These calculated values have been blurred a little, so none is exact.

Based on approximate HSE06 with spin–orbit coupling, the CBO (second layer − the first layer) for the Al0.625Ga0.375As0.125Sb0.875/In0.5Al0.5As0.75Sb0.25 heterojunction on a (001) InAs substrate is estimated at about -0.51 eV.
Within approximate HSE, the metastable (+/0) defect level above the top of the valence band for a pair made of a substitutional fluorine impurity at the oxygen site and a substitutional hafnium impurity at the aluminum site in theta-alumina (#12) comes to 4.67 eV.
If approximate r²SCAN is used for nitrogen interstitial migration in strontium titanate (#140, tetragonal, 3+ charge state), the resulting upper bound to the energy barrier for migration in three dimensions is 0.08 eV.
The approximate r2SCAN+rVV10 with HSE06 band edges number for the CBO (top layer − the bottom layer) of a WTeSe/hafnium nitride bromide van der Waals heterostructure is 0.07 eV.
The short answer is that the approximate r²SCAN migration barrier E_m in the [1 0 0] direction for chromium interstitial migration in HZO (#7, ordered ferroelectric, neutral charge state, unpaired electrons: 2) (remark: If the spin changes on the way, to 4 unpaired electrons, the barrier in r2SCAN could be as low as 1.94 eV; If the spin changes on the way, to 4 unpaired electrons, the barrier in HSE06 could be as low as 1.79 eV) is about 3.0 eV.
The short answer is that the approximate r2SCAN (VASP, relaxed) ΔΦ_Bn for the Al-doped a-Ti0.50Si0.50/Si contact (sample 11, dopant on Si site 1 in plane 4, with 4 Si neighbors) is 0.4 eV.
